Estimates for ideal, clean interfaces

According to ML-predicted r2SCAN+rVV10, hexagonal PtSb(10-10) deposited on cubic ZnSe(110) (remark: this method failed a lab check: work of separation) has a work of separation of 0.6 J/m².

At the ML-predicted r2SCAN+rVV10 level, rhombohedral As(0001) deposited on cubic RhSi(111) shows a work of separation of 2.07 J/m².

At the ML-predicted r2SCAN+rVV10 level, the MgAl₂O₄(001)/Mg(0001) interface (remark: this method failed a lab check: a work of adhesion's change between two substrates) shows a work of separation of 0.35 J/m².

According to ML-predicted r2SCAN+rVV10, orthorhombic ZnAs(010) deposited on orthorhombic Pb₂OClF(010) has a work of separation of 0.35 J/m².

At the ML-predicted r2SCAN+rVV10 level, I41md TaAs(101) on Fm-3m Th(110) shows a work of separation of 2.89 J/m².

At the ML-predicted r2SCAN+rVV10 level, cubic ThO₂(110) deposited on tetragonal SrTiN₂(001) shows a work of separation of 1.43 J/m².

At the ML-predicted r2SCAN+rVV10 level, zinc-blende BN(110) deposited on trigonal SiO₂(10-10) shows a work of separation of 2.33 J/m².

According to ML-predicted r2SCAN+rVV10, trigonal Ti₂O(01-11) deposited on trigonal BaMg₂Sb₂(10-11) (remark: this method failed a lab check: work of separation) has a work of separation of 1.17 J/m².